compound  symmetry  system  method  formation energy E_f [eV]
Li3MnGaTiO6  C2  neutral O vacancy, O-rich  ML-r²SCAN+U  5.48